Machine-learning estimates, not calculations

Calculations on cubic NbN(100) grown on hexagonal Ti3SiC2(0001) with estimated r2SCAN+rVV10 yield a separation work of 3.58 J/m². With estimated r2SCAN+rVV10, we obtain for tetragonal MnPd(101) grown on orthorhombic ZrGeTe4(010) (remark: this method failed a lab check: work of separation) a separation work of 1.31 J/m². Calculations on orthorhombic CuSe2(101) grown on cubic InAs(110) with estimated r2SCAN+rVV10 (remark: this method failed a lab check: work of separation) yield a separation work of 0.67 J/m². With estimated r2SCAN+rVV10, we obtain for Pbam Y4C5(110) on P-3m1 CaMg2As2(0001) (remark: this method failed a lab check: work of separation) a separation work of 1.12 J/m².